Approximate values from a learned model for known or invented materials (not simulated directly).

Sc2Al4WO12 (scandium aluminum tungsten oxide) (R-3)
functional: ML-HSE
predicted E_gap: 4.46 eV

LiGaSbSi4As2 (P3m1)
functional: ML-HSE
predicted E_gap: 0.29 eV